Q: What does ML-r2SCAN+rVV10 give for an AlInGaAs3(001) slab [I41/amd, No. 141] (from the bulk band edges)?
A: The VBM depth below vacuum is 4.93 eV.

Task: estimate the ML-HSE06 result for a FrSH(211) slab [Im-3m, No. 229] (from the bulk band edges).
Answer: VBM depth below vacuum 4.77 eV

Task: estimate the ML-r²SCAN result for a ZnPtF6(10-1) slab [P21, No. 4] (from the bulk band edges).
Answer: VBM depth below vacuum 9.44 eV

Q: What does ML-HSE06 give for a Sc2Ta2WO11(001) slab [P-1, No. 2] (from the bulk band edges)?
A: The VBM depth below vacuum is 8.41 eV.

Task: estimate the ML-HSE06 result for the (101) surface of SrLaAuS3 [P1] (from the bulk band edges).
Answer: VBM depth below vacuum 5.77 eV

Task: estimate the ML-HSE06 result for a TiMnInCuO4(21-30) slab [P63/mmc, No. 194] (from the bulk band edges).
Answer: VBM depth below vacuum 4.86 eV

Q: What does ML-r²SCAN give for the (100) surface of VAsO4 [I41md] (from the bulk band edges)?
A: The VBM depth below vacuum is 5.74 eV.

Q: What does ML-HSE06 give for the (1-11) surface of SrY2(As2O7)2 [P1] (from the bulk band edges)?
A: The VBM depth below vacuum is 8.94 eV.

Task: estimate the ML-r2SCAN+rVV10 result for a TlInTeSe4(211) slab [I-4, No. 82] (from the bulk band edges).
Answer: VBM depth below vacuum 5.51 eV

Q: What does ML-r2SCAN+rVV10 give for the (100) surface of RaBi2O4 [C2/m] (from the bulk band edges)?
A: The VBM depth below vacuum is 4.74 eV.

Q: What does ML-HSE06 give for an AgInO2(21-30) slab [P63/mmc, No. 194] (from the bulk band edges)?
A: The VBM depth below vacuum is 5.92 eV.

Q: What does ML-HSE06 give for a FeIrF6(-111) slab [P-1, No. 2] (from the bulk band edges)?
A: The VBM depth below vacuum is 8.15 eV.

Q: What does ML-r²SCAN give for a Cu2SnSiTe3Se(010) slab [Cm, No. 8] (from the bulk band edges)?
A: The VBM depth below vacuum is 4.94 eV.

Q: What does ML-HSE06 give for a CeMnAsO(100) slab [P4/nmm, No. 129] (from the bulk band edges)?
A: The VBM depth below vacuum is 4.01 eV.

Task: estimate the ML-r²SCAN result for a Sr2Mg2As3(10-1) slab [C2/m, No. 12] (from the bulk band edges).
Answer: VBM depth below vacuum 3.30 eV

Task: estimate the ML-HSE06 result for a K2MgCl4(301) slab [I4/mmm, No. 139] (from the bulk band edges).
Answer: VBM depth below vacuum 7.84 eV